lithiophosphate-type Li₃PO₄(110)/W(110) interface | ML-r2SCAN+rVV10 with HSE06 band edges | Ec − EF at the interface: 4.23 eV
bixbyite-type Y₂O₃(110)/Bi(0001) interface | ML-r2SCAN+rVV10 with HSE06 band edges | Ec − EF at the interface: 3.09 eV
ilmenite-type MgTiO₃(0001)/Ir(111) interface | ML-r2SCAN+rVV10 with HSE06 band edges | Ec − EF at the interface: 3.01 eV
fluorite-type CeO₂(111)/Cu₃Au(111) interface | ML-r2SCAN+rVV10 with HSE06 band edges | Ec − EF at the interface: 0.82 eV
Cu(111) on TiO2(110) (brookite structure) | ML-r2SCAN+rVV10 with HSE06 band edges | Ec − EF at the interface: 0.41 eV
Ag(001) on ZnTiO3(0001) (ilmenite structure) | ML-r2SCAN+rVV10 with HSE06 band edges | Ec − EF at the interface: 2.00 eV
shcherbinaite-type V₂O₅(001)/Os(0001) interface | ML-r2SCAN+rVV10 with HSE06 band edges | Ec − EF at the interface: 0.47 eV
β-NaFeO2-type MgSiN₂(010)/In(101) interface | ML-r2SCAN+rVV10 with HSE06 band edges | Ec − EF at the interface: 2.76 eV
TiAl(101) on Si2N2O(110) (sinoite structure) | ML-r2SCAN+rVV10 with HSE06 band edges | Ec − EF at the interface: 3.68 eV
calcite-type CaCO₃(101̄4)/Nb(110) interface | ML-r2SCAN+rVV10 with HSE06 band edges | Ec − EF at the interface: 2.67 eV
wurtzite-type AlN(112̄0)/Pd(111) interface | ML-r2SCAN+rVV10 with HSE06 band edges | Ec − EF at the interface: 3.43 eV
Au(001) on LaPO4(010) (monazite structure) | ML-r2SCAN+rVV10 with HSE06 band edges | Ec − EF at the interface: 4.28 eV